interface of silver niobate with lead metastannate, pseudomorphic on SrSnO3(001) | an ML model of a dielectric-dependent hybrid + spin-orbit coupling (remark: this method failed a lab check) | hole barrier from the first layer into the second 0.3 eV
interface of bismuth scandate with strontium hafnate, pseudomorphic on LaScO3(001) | an ML model of a dielectric-dependent hybrid + spin-orbit coupling (remark: this method failed a lab check) | hole barrier from the first layer into the second 1.2 eV
interface of strontium zirconate with potassium tantalate, pseudomorphic on SrZr0.25Sn0.75O3(001) | an ML model of a dielectric-dependent hybrid + spin-orbit coupling (remark: this method failed a lab check) | hole barrier from the first layer into the second -0.5 eV
LaGa0.25Sc0.75O3/Ba0.5Sr0.5Zr0.25Ti0.75O3 on KTaO3(001) | an ML model of a dielectric-dependent hybrid + spin-orbit coupling (remark: this method failed a lab check) | hole barrier from the first layer into the second -0.1 eV
interface of SrZrxSn1−xO3 (x = 0.5) with lead metastannate, pseudomorphic on LaScO3(001) | an ML model of a dielectric-dependent hybrid + spin-orbit coupling (remark: this method failed a lab check) | hole barrier from the first layer into the second -1.2 eV
BiScO3/LaLuO3 on PrScO3(001) | an ML model of a dielectric-dependent hybrid + spin-orbit coupling (remark: this method failed a lab check) | hole barrier from the first layer into the second 0.3 eV
interface of β-(AlxGa1−x)2O3 (x = 0.75) with β-Ga2O3, pseudomorphic on β-Al0.75In0.5Ga0.75O3(010) | an ML model of a dielectric-dependent hybrid + spin-orbit coupling (remark: this method failed a lab check) | hole barrier from the first layer into the second -0.2 eV
interface of LaAlxSc1−xO3 (x = 0.75) with Ba0.5Sr0.5Sn0.5Ti0.5O3, pseudomorphic on LaIn0.75Sc0.25O3(001) | an ML model of a dielectric-dependent hybrid + spin-orbit coupling (remark: this method failed a lab check) | hole barrier from the first layer into the second 0.2 eV
interface of La0.5Y0.5Al0.5In0.5O3 with sodium antimonate, pseudomorphic on CaTiO3(001) | an ML model of a dielectric-dependent hybrid + spin-orbit coupling (remark: this method failed a lab check) | hole barrier from the first layer into the second 0.9 eV
interface of PbHfxSn1−xO3 (x = 0.25) with lead metastannate, pseudomorphic on Sr0.5Pb0.5ZrO3(001) | an ML model of a dielectric-dependent hybrid + spin-orbit coupling (remark: this method failed a lab check) | hole barrier from the first layer into the second 0.0 eV
CaSnO3/AgTa0.25Nb0.75O3 on NaNbO3(001) | an ML model of a dielectric-dependent hybrid + spin-orbit coupling (remark: this method failed a lab check) | hole barrier from the first layer into the second -1.7 eV
interface of BiAlO3 with Sr0.5Ca0.5Zr0.25Sn0.75O3, pseudomorphic on KSbO3(001) | an ML model of a dielectric-dependent hybrid + spin-orbit coupling (remark: this method failed a lab check) | hole barrier from the first layer into the second 1.3 eV